Bi(01$\bar{1}$2)/PtS$_{2}$ monolayer junction
functional: ML-r2SCAN+rVV10 with HSE06 band edges
remark: this method failed a lab check
electron barrier: 0.6 eV

VO$_{2}$(IO$_{3}$) (Pc), (010) slab
functional: ML-r2SCAN
surface energy: 0.4 J/m²